compound	functional	remark	n-type barrier height [eV]
1L PtS₂ contacted by NbS₂	ML-r2SCAN+rVV10 with HSE06 band edges	this method failed a lab check	1.8
1L TiS₃ contacted by Cu (100)	ML-r2SCAN+rVV10 with HSE06 band edges	this method failed a lab check	0.2
1L ZrNCl contacted by Ag (111)	ML-r2SCAN+rVV10 with HSE06 band edges	this method failed a lab check	0.1
monolayer phosphorene on Rh(111)	ML-r2SCAN+rVV10 with HSE06 band edges	this method failed a lab check	0.5
1L WSe₂ contacted by IrO₂ (110)	ML-r2SCAN+rVV10 with HSE06 band edges	this method failed a lab check	1.7
monolayer arsenene on NiSi2(111)	ML-r2SCAN+rVV10 with HSE06 band edges	this method failed a lab check	0.8
1L α-In₂Se₃ (octahedral In down) contacted by Co (101̄0)	ML-r2SCAN+rVV10 with HSE06 band edges	this method failed a lab check	-0.2
1L α-In₂Se₃ (octahedral In down) contacted by TaN (100)	ML-r2SCAN+rVV10 with HSE06 band edges	this method failed a lab check	-0.3